ML-r²SCAN gives La₂Sb₆AsS₉ [Imm2, no. 44] an imaginary part of the dielectric constant due to interband transitions at 1.5 eV of 10. ML-HSE06+SOC gives the In₀.₅Al₀.₄₃₇₅Ga₀.₀₆₂₅As/Ga₀.₁₂₅In₀.₈₇₅As heterojunction, pseudomorphic on InP(110) a predicted band gap of In₀.₅Al₀.₄₃₇₅Ga₀.₀₆₂₅As of 1.3 eV.